Surrogate-model predictions for known or invented materials (not simulated directly)

With ML-r2SCAN+rVV10, we obtain for RuAl(110) bonded to rock salt-structured TaN(001) (remark: this method failed a lab check) a W_sep of 3.48 J/m^2. Calculations on Pt(111) bonded to Pd2Si(10−11) with ML-r2SCAN+rVV10 (remark: this method failed a lab check) yield a W_sep of 3.33 J/m^2.